Neural-network predictions for real and hypothetical materials (not first-principles results).

| compound | theory | remark | result |
|---|---|---|---|
| amorphous S65Ti35 oxynitride with 22% N | an ML model of a learned potential | - | density 3.44 g/cm³ |
| vanadium(100)/monoclinic titanium ditelluride (20-1) stack | ML-r2SCAN+rVV10 | this method failed a lab check | work per unit area to separate the interface into two free surfaces 2.15 J/m² |